Learned estimates of DFT results for known or invented materials

## In0.5Ga0.5As/In0.3125Al0.6875As0.1875P0.8125 on Zn0.875Cd0.125Se(001)
ML-HSE06 + SOC results
remark: this method failed a lab check
valence-band edge of In0.5Ga0.5As above that of In0.3125Al0.6875As0.1875P0.8125: 0.82 eV